Approximate values from a learned model for possibly hypothetical materials (not simulated directly).

PtTiO4 in Cmmm / ML-r²SCAN / plasma frequency 0.91 eV
Nb8In7GaPt12 in C2/m / ML-r²SCAN / plasma frequency 2.39 eV
Na3Sr3As9Ru14Rh7 in P-3m1, No. 164 / ML-r²SCAN / plasma energy in r2SCAN 2.94 eV
HfAgGa in P-6m2, No. 187 / ML-r²SCAN / plasma frequency 3.43 eV
ScRh4Sn6 in P-3, No. 147 / ML-r²SCAN / plasma frequency 3.04 eV
Zr3Mn12Nb4V in R-3, No. 148 / ML-r²SCAN / plasma frequency 1.61 eV
SrIr2Al4 in Cmmm, No. 65 / ML-r²SCAN / plasma frequency 4.61 eV
Sc4NiGe4Pd3 in P3m1, No. 156 / ML-r2SCAN, from the Fermi surface / mean plasma frequency 2.86 eV
Gd3VO in Pm-3m, No. 221 / ML-r²SCAN / plasma frequency 1.90 eV
Ba6Cu2N in P21/c, No. 14 / ML-r²SCAN / plasma frequency 1.39 eV
HfNb2 in I4/mmm, No. 139 / ML-r²SCAN / plasma frequency 6.19 eV
SrPt3O4 in Pm-3n / ML-r²SCAN / plasma frequency 1.64 eV
MnNi4Pt in C2/m / ML-r2SCAN, from the Fermi surface / mean plasma frequency 4.75 eV
BaLa3 in P-62m / ML-r²SCAN / plasma frequency 1.97 eV
La6Mg3Cu15Ni16 in R3m / ML-r²SCAN / plasma frequency 2.41 eV
YCuAl2 in R-3m / ML-r²SCAN / plasma frequency 3.95 eV